Q: What does ML-r²SCAN give for amorphous Co0.52Mg0.31B0.17 (remark: a learned potential made the glass)?
A: The density is 5.31 g/cm³.

Task: estimate the ML-r²SCAN result for a (1 0 0) slab of GeB3 (P-4m2, tetragonal) (from the bulk band edges).
Answer: ionization energy 5.51 eV

Q: What does ML-HSE06 on a learned potential's paths give for Os diffusing interstitially in YOsO4 (P2/c, monoclinic) (ion charge: 2, path: the easiest)?
A: The migration barrier is 1.21 eV.

Q: What does ML-r²SCAN give for RbH5 (P1, triclinic)?
A: The mean electron effective mass is 1.01 m_e.

Task: estimate the ML-HSE06 + spin-orbit coupling result for the interface of In0.4375Ga0.5625As0.3125P0.6875 with In0.625Al0.0625Ga0.3125As0.625P0.375 on GaAs(001) (remark: this method failed a lab check).
Answer: electron barrier from the first layer into the second -0.26 eV

Q: What does ML-r²SCAN give for LaPtGa (Pna21, orthorhombic)?
A: The phonon-limited resistivity at 300 K is 91 μΩ cm.

Task: estimate the ML-r²SCAN result for Y2FeCo2 (Immm).
Answer: plasma frequency 2.73 eV

Task: estimate the ML-r2SCAN+rVV10 result for TlAlF4(001) on CuBS2(101) (remark: this method failed a lab check).
Answer: work of separation 0.39 J/m²

Task: estimate the ML-r²SCAN result for paired In-on-Sn and Sn-on-In antisites in Cs3ZnInSn3 (P21/m, monoclinic) (charge: 0).
Answer: energy to exchange two nearby atoms 0.20 eV

Task: estimate the ML-r2SCAN+U result for 6H-Ba3FeIr2O9.
Answer: bulk modulus 138 GPa

Q: What does an ML model of the study of a defect (r2SCAN, against HSE06's band edges, with one trapped carrier's self-interaction removed) give for Al on Mg's site in CsLaMgTe3 (Cmcm) (remark: further charges may be stable)?
A: The defect's formation energy in mid-gap, under the growth that favours it is 0.02 eV.

Task: estimate the ML-HSE06 + spin-orbit coupling result for Hg0.5625Cd0.4375S/In0.1875Al0.8125As on InP(001) (remark: this method failed a lab check).
Answer: hole barrier from the first layer into the second -0.57 eV